Values estimated by a neural network (not simulated directly):

| formula | space group | system | functional | remark | result |
|---|---|---|---|---|---|
| AlIn2As3 | I-4m2 | Al_In + In_Al antisite pair, charge: 0 | ML-r2SCAN+rVV10 | - | close anti-site pair energy -0.1 eV |
| YPd3–Ge(111) interface | - | - | ML-r2SCAN | - | interface energy 0.1 J m-2 |
| Sc2SrBaO5 | P4/mmm | - | ML-HSE06 | - | estimated bandgap 4.0 eV |
| MoSc2O6 | P2/c | - | ML-r2SCAN | without LO-TO splitting | maximum zone-center phonon frequency (no LO-TO splitting) 845 1/cm |
| Sc2SrP4Se7O7 | P-1 | - | ML-r2SCAN | - | estimated bandgap 2.0 eV |
| Ir3Ni | R-3m | neutral missing Ni atom (v_Ni), Ni-rich regime | ML-r2SCAN | - | energy of formation 1.7 eV |
| La4MgTe7 | P-3m1 | - | ML-r2SCAN and r2SCAN+rVV10 | - | ε_s 18 |
| Rh2HfSr | P4/mmm | - | ML-r2SCAN | - | bulk modulus 99 GPa |
| SnZrHg2 | Fm-3m | - | ML-PBEsol with spin–orbit coupling | - | room-temperature resistivity 35 uOhm cm |
| CrCoAc2O6 | Fm-3m | - | ML-r2SCAN+U | - | ΔE_f -2.9 eV/atom |
| interface of InP with In0.8125Al0.1875As, pseudomorphic on In0.125Al0.875As(001) | - | - | ML-HSE06 with spin–orbit coupling | this method failed a lab check | ΔE_c (second layer relative to the first layer) -0.2 eV |
| AgMg2InTe4 | I-42m | - | ML-r2SCAN+rVV10 | without LO-TO splitting | maximum zone-center phonon frequency (no LO-TO splitting) 252 1/cm |